Sr2CoPd3Sn4 in P-4m2; ML-DFT (r2SCAN); ΔEf: -0.60 eV/atom